Surrogate-model predictions

surrogate HSE06 gives interstitial N beside a B atom occupying a Hf site in monoclinic HfO2 (P21/c) a reaction energy gain for B_Hf(-1) + N_i(+2) → B_Hf–N_i(+1) of 2.75 eV.
surrogate HSE06 predicts that Ge replacing a Si atom paired with Zn substituting for C in 4H-SiC has a binding energy for all-neutral constituents of 0.19 eV.